Surrogate-model predictions

formula	space group	case	method	remark	result
monoclinic ZrO2	-	Cd on Zr's site next to Y on Zr's site	estimated HSE06	shallow levels aren't counted	ε(0/-1) − E_V 0.84 eV
theta-Al2O3	-	first-neighbour pair formed by substitutional P on the O site and the Mg_Al substitutional defect	estimated HSE06	shallow levels aren't counted	+3/+2 level relative to the VBM 1.2 eV
hexagonal La2O3	-	one C atom in place of a host O atom directly beside the Br-on-O substitution	ML-estimated HSE06	shallow levels aren't counted	E(+7/+5) − E_VBM 2.39 eV
wurtzite ZnO	P63mc	Sb at a Zn site beside Nb substituting for Zn	estimated HSE06	shallow levels aren't counted	ε(+4/+3) − E_V 1.05 eV
bixbyite In2O3	Ia-3	Hf at an In site next to a W atom occupying an In site	ML-predicted HSE06	shallow levels aren't counted	transition level above valence band (+4/+3) 2.22 eV
HfO2	Pca21	Si substituting for O beside Fe replacing a Hf atom	estimated HSE06	shallow levels aren't counted	+2/0 level relative to the VBM 3.21 eV
zinc-blende SiGe	-	F_i interstitial beside a Be atom at an interstitial site, an ordered alloy	ML-predicted HSE06	shallow levels aren't counted	transition level for +1/-1 relative to the VBM 0.78 eV
4H-SiC	-	C_Si-Cu_i complex	estimated HSE06	shallow levels aren't counted	transition level for +1/0 relative to the VBM 1.96 eV
zinc-blende GaP	-	nearest-neighbor pair of Ni at a Ga site and a Be_Ga substitution	surrogate HSE06	shallow levels aren't counted	thermodynamic charge transition level (-1/-2) from the valence band 0.73 eV
HfSiO4	I41/amd	Fe_Hf substitution paired with the O vacancy	surrogate HSE06	shallow levels aren't counted	location of ε(+2/+1) above the valence band edge 0.73 eV
monoclinic Ga2O3	-	F on O's site next to interstitial Ga	ML-predicted HSE06	shallow levels aren't counted	ε(+4/+2) referenced to the valence band edge 3.04 eV
Hf0.5Zr0.5O2 in hafnia's polar orthorhombic form, with Hf and Zr in alternate (001) planes	-	complex of tellurium at an oxygen site and an extra, interstitial hydrogen atom	surrogate HSE06	shallow levels aren't counted	position of the +3/+1 level above the VBM 1.86 eV